Values estimated by a neural network for materials that may not exist (not first-principles results):

According to ML-r2SCAN shifted to the HSE06 gap, tetragonal NaAlH4 has a refractive index n (λ → ∞) of 1.72.

According to ML-r2SCAN+rVV10 shifted to the HSE06 gap, Pb4Zr3TiO12 [Pm] has a refractive index n (λ → ∞) of 2.31.

According to ML-r2SCAN+rVV10 shifted to the HSE06 gap, Tl2SnGeBr6 [R3] has a refractive index n (λ → ∞) of 2.32.

At the ML-r2SCAN shifted to the HSE06 gap level, BaPdF6 [P-31c] shows a refractive index n (λ → ∞) of 1.69.

At the ML-r2SCAN+rVV10 shifted to the HSE06 gap level, KLiS [Cmcm] shows a refractive index n (λ → ∞) of 1.86.

According to ML-r2SCAN shifted to the HSE06 gap, Fr2TiF6 [P-3m1] has a refractive index n (λ → ∞) of 1.581.

According to ML-r2SCAN+rVV10 shifted to the HSE06 gap, Tl2ZnBr4 [P2_1/m] has a refractive index n (λ → ∞) of 2.07.

At the ML-r2SCAN+rVV10 shifted to the HSE06 gap level, C26H30Sn8NiAu4 [P-1] shows a refractive index n (λ → ∞) of 2.27.

At the ML-r2SCAN+rVV10 shifted to the HSE06 gap level, C4H12Pd3S20 [R3m] shows a refractive index n (λ → ∞) of 2.49.

According to ML-r2SCAN shifted to the HSE06 gap, CaSiO3 [P-1] has a refractive index n (λ → ∞) of 1.63.

According to ML-r2SCAN+U+rVV10 shifted to the HSE06 gap, KC2SnBr8 [Cm] has a refractive index n (λ → ∞) of 2.03.

At the ML-r2SCAN shifted to the HSE06 gap + spin-orbit coupling level, CdZnSe2 [P2] shows a refractive index n (λ → ∞) of 2.50.

At the ML-r2SCAN shifted to the HSE06 gap level, ZnAlP2N5 [Cm] shows a refractive index n (λ → ∞) of 2.05.

At the ML-r2SCAN shifted to the HSE06 gap level, Ca2LuSbO6 [P2_1/m] shows a refractive index n (λ → ∞) of 1.91.

At the ML-r2SCAN shifted to the HSE06 gap level, K2SrPa2O7 [I4/mmm] shows a refractive index n (λ → ∞) of 1.83.

At the ML-r2SCAN shifted to the HSE06 gap level, MgZr(PO4)2 [C2/m] shows a refractive index n (λ → ∞) of 1.72.

At the ML-r2SCAN+U shifted to the HSE06 gap level, Fe21Re2O27 [Fmmm] shows a refractive index n (λ → ∞) of 2.32.

According to ML-r2SCAN+rVV10 shifted to the HSE06 gap, CoSbS4 [C2/m] has a refractive index n (λ → ∞) of 3.20.

According to ML-r2SCAN+rVV10 shifted to the HSE06 gap, LaGaBi2S6 [P-1] has a refractive index n (λ → ∞) of 2.86.

At the ML-r2SCAN shifted to the HSE06 gap level, LiCuMgSiS4 [I-4] shows a refractive index n (λ → ∞) of 2.18.

At the ML-r2SCAN shifted to the HSE06 gap + spin-orbit coupling level, PaHTeS [R3m] shows a refractive index n (λ → ∞) of 3.34.

According to ML-r2SCAN+rVV10 shifted to the HSE06 gap, CsLi3Zn6Cu2Au4O8 [P4_2nm] has a refractive index n (λ → ∞) of 2.40.

According to ML-r2SCAN+rVV10 shifted to the HSE06 gap, O26H20MnN10S2 [C2/m] has a refractive index n (λ → ∞) of 1.65.

At the ML-r2SCAN shifted to the HSE06 gap level, Ca2SiAs2O7 [P-42_1m] shows a refractive index n (λ → ∞) of 1.79.